Properties predicted by machine learning for known or invented materials

Calculations on La₂O₂S(011̄1) (P3̄m1) on NaH(100) (Fm3̄m) with ML-r²SCAN+rVV10 yield a potential step due to the interface dipole of 0.46 eV.
With ML-r²SCAN+rVV10, we obtain for Ti₂AlN(0001) (P6₃/mmc) on AgCd₂GaS₄(010) (Pmn2₁) a potential step due to the interface dipole of 0.22 eV.
With ML-r²SCAN+rVV10, we obtain for Al(110) (Fm3̄m) on Cu₂O(110) (Pn3̄m) a potential step due to the interface dipole of 0.30 eV.
With ML-r²SCAN+rVV10, we obtain for TaO₂(100) (P4₂/mnm) on BeO(0001)A (P6₃mc) a potential step due to the interface dipole of 1.01 eV.
Calculations on Ag(110) (Fm3̄m) on MoSe₂(0001) (P6₃/mmc) with ML-r²SCAN+rVV10 yield a potential step due to the interface dipole of -0.13 eV.
With ML-r²SCAN+rVV10, we obtain for ThNi₂(101̄1) (P6/mmm) on Si₃Ge(210) (P4̄m2) [diamond structure (310)] a potential step due to the interface dipole of -1.54 eV.
With ML-r²SCAN+rVV10, we obtain for Fd-3m La2Hf2O7(110) on F-43m InP(110) a potential step due to the interface dipole of -1.26 eV.
With ML-r²SCAN+rVV10, we obtain for I4/mcm Ta2B(001) on R-3m CdCN2(01-12) a potential step due to the interface dipole of 1.50 eV.
With ML-r²SCAN+rVV10, we obtain for YH₂(111) (Fm3̄m) on RuSb₂(101) (Pnnm) a potential step due to the interface dipole of -1.70 eV.
Calculations on SnO₂(110) (P4₂/mnm) on Hf₂N₂S(0001) (P3̄m1) with ML-r²SCAN+rVV10 yield a potential step due to the interface dipole of 0.59 eV.
With ML-r²SCAN+rVV10, we obtain for Ni₃Se₂(011̄2) (R32) on AlP(110) (F4̄3m) a potential step due to the interface dipole of -0.16 eV.
Calculations on InS(010) (Pnnm) on ZrO₂(110) (Fm3̄m) with ML-r²SCAN+rVV10 yield a potential step due to the interface dipole of 2.32 eV.
Calculations on BaSnF₆(112̄0) (R3̄) on AlP(110) (F4̄3m) with ML-r²SCAN+rVV10 yield a potential step due to the interface dipole of -0.88 eV.
Calculations on Al(111) (Fm3̄m) on SrTiO₃(110) (Pm3̄m) with ML-r²SCAN+rVV10 yield a potential step due to the interface dipole of 0.22 eV.
With ML-r²SCAN+rVV10, we obtain for HfO₂(001) (P4₂/nmc) on La₂SiO₅(101̄) (P2₁/c) a potential step due to the interface dipole of 1.31 eV.
Calculations on Fd-3m Ge(111) on P21/c La2SiO5(010) with ML-r²SCAN+rVV10 yield a potential step due to the interface dipole of 1.56 eV.
Calculations on LaZn(110) (Pm3̄m) on InP(110) (F4̄3m) with ML-r²SCAN+rVV10 yield a potential step due to the interface dipole of -1.30 eV.
Calculations on Fm-3m KI(100) on Ia-3 In2O3(100) with ML-r²SCAN+rVV10 yield a potential step due to the interface dipole of -0.89 eV.
Calculations on TeO₂(100) (P4₁2₁2) on HgCdO₂(100) (C2/m) with ML-r²SCAN+rVV10 yield a potential step due to the interface dipole of -0.31 eV.
With ML-r²SCAN+rVV10, we obtain for V₂AlC(0001) (P6₃/mmc) on KErS₂(101̄4) (R3̄m) a potential step due to the interface dipole of 2.46 eV.
With ML-r²SCAN+rVV10, we obtain for Pm-3m TbHg(110) on I4/mmm K2HgO2(110) a potential step due to the interface dipole of 1.60 eV.
Calculations on FeSe₂(001) (Pnnm) on CdSe(101̄0) (P6₃mc) with ML-r²SCAN+rVV10 yield a potential step due to the interface dipole of -0.12 eV.
With ML-r²SCAN+rVV10, we obtain for Pnma MoO3(100) on Cmcm InVO4(010) a potential step due to the interface dipole of -0.45 eV.
Calculations on BiO₂(100) (C2/c) on CeO₂(110) (Fm3̄m) with ML-r²SCAN+rVV10 yield a potential step due to the interface dipole of 0.40 eV.